Estimated by a model fitted to DFT

compound & symmetry & system & functional & remark & result \\
\hline
SiC & F-43m & diffusion of the S$_{C}$-Vac$_{C}$ complex, 3C, q=+1 & ML-predicted r²SCAN & - & migration barrier 4.8 eV \\
m-HfO$_2$ & - & defect pair of a vanadium interstitial and As replacing Hf & estimated HSE & - & pair binding energy (energy cost of separating the pair) for As$_{Hf}$′ + vanadium$_{i}^{•}$ → (As$_{Hf}$–vanadium$_{i}$)$^{×}$ 1.58 eV \\
ZrO$_2$ & P2$_1$/c & diffusion of the Zn$_{Zr}$-Vac$_{Zr}$ complex, monoclinic, q=-6 & estimated HSE & - & migration barrier 2.32 eV \\
Al$_2$O$_3$ & R-3c & diffusion of the C$_{Al}$-Vac$_{Al}$ complex, corundum, q=-2 & ML-predicted r²SCAN & - & migration barrier 2.49 eV \\
ZrHfO$_4$ & Pc & defect pair of P replacing Hf and Cu replacing Zr, ordered alloy & ML-estimated HSE & - & pair binding energy (energy cost of separating the pair) for neutral defects 4.39 eV \\
B4 ZnO & - & defect pair of interstitial Zn and a H interstitial & estimated HSE & shallow levels aren't counted & (3+/+) defect level above the top of the valence band 2.21 eV \\
GeO$_2$ & P3$_1$21 & migration of the I interstitial, α-quartz, q=-1 & ML-predicted HSE & - & migration barrier 0.34 eV \\
diamond-cubic Ge & Fd-3m & defect pair of Fe on a lattice site and Bi on a lattice site & estimated HSE & - & pair binding energy (energy cost of separating the pair) for neutral defects 0.22 eV \\
In$_2$O$_3$ & Ia-3 & migration of the Ti interstitial, bixbyite, q=+3 & estimated HSE & - & migration barrier 1.28 eV \\
HfSiO$_4$ & I4$_1$/amd & defect pair of P replacing Si and Be replacing Si & ML-predicted HSE & - & pair binding energy (energy cost of separating the pair) for Be$_{Si}^{•}$ + P$_{Si}^{•}$ → (Be$_{Si}$–P$_{Si}$)$^{••}$ -0.09 eV \\
2H-AlN & - & defect pair of Te replacing N and Ge replacing Al & ML-predicted HSE & - & pair binding energy (energy cost of separating the pair) for Ge$_{Al}$′ + Te$_{N}^{•}$ → (Ge$_{Al}$–Te$_{N}$)$^{×}$ 1.6 eV \\
GaN & P6$_3$mc & migration of the Pd interstitial, wurtzite, q=+1 & ML-r²SCAN & - & migration barrier 0.66 eV \\
Si3N4 & P63/m & vanadium migration by the interstitial mechanism, β-phase, charge +3 & ML-predicted HSE & - & migration barrier 0.74 eV \\
rutile SnO2 & P42/mnm & Cu on Sn's site next to Y on Sn's site & ML-HSE & shallow levels aren't counted & (3-/4-) defect level above the top of the valence band 2.84 eV \\
α-SnO & - & defect pair of Re replacing Sn and K replacing Sn & ML-estimated HSE & shallow levels aren't counted & (2+/+) defect level above the top of the valence band 0.37 eV \\
monoclinic Ga$_2$O$_3$ & - & defect pair of a Mn interstitial and Ta replacing Ga & ML-estimated HSE & - & pair binding energy (energy cost of separating the pair) for Ta$_{Ga}^{••}$ + Mn$_{i}^{•••}$ → (Ta$_{Ga}$–Mn$_{i}$)$^{•••••}$ -1.88 eV \\